Estimates, from a fitted model

Columns: ML-estimated refractive index n; ML-estimated ΔH_f [eV/atom]; ML-estimated band-gap energy [electronvolts]; ML-estimated melting point [K]; ML-estimated incompressibility [GPa]
As5 K1 O22 Zn9 is 1.7 -1.76 4.12 1368 78
Cs2 F6 Li1 Ti1 is 1.5 -3.39 3.10 992 32
SrZr0.61Ti0.39O3 is 2.2 -3.57 3.58 2581 150
Au2 O5 Pt2 is 3.0 -0.35 1.39 1291 150
As2 Er2 O17 S2 Ta2 is 1.8 -2.43 4.33 1319 68
Ge2 O6 Rb1 Sc1 is 1.7 -2.53 5.08 1656 80
Na2Mo0.12S0.88O4 is 1.5 -2.01 4.43 993 41
ZnO0.8Te0.2 is 2.3 -1.49 1.77 1746 110
orthorhombic perovskite GdRhO3 is 2.9 -2.45 1.75 2039 190
Ag1 Dy1 O2 is 2.1 -2.50 3.51 2053 120
Pb0.516Cd0.1592Hg0.2388Sr0.085F2 is 1.7 -2.34 4.78 941 67
trigonal F6 Fe1 K1 Mg1 [P-31c] is 1.4 -3.12 4.12 1106 47
NaH2AsO4 is 1.5 -1.50 5.17 707 32
Br2 Cd3 F12 is 1.5 -1.63 4.75 655 32
Ca1 Cl2 H6 N2 is 1.6 -0.96 6.25 652 26
PbGe0.1Ti0.9O3 is 2.5 -2.45 3.72 1322 78